Q: What does ML-r²SCAN give for an isolated Ti solute atom in Au?
A: The solution enthalpy referenced to the pure solute element is -1.16 eV.